Neural-network predictions for materials that may not exist (not simulated directly)

| Crystal | Method | Remark | Result |
|---|---|---|---|
| vanadium in ruthenium at 450 K | ML-r²SCAN | - | free energy of grain boundary segregation -0.18 eV |
| cubic HoTl(110) deposited on cubic CdTe(110) | ML-r2SCAN+rVV10 with HSE06 band edges | this method failed a lab check; 4f levels left out | n-type Schottky barrier 0.01 eV |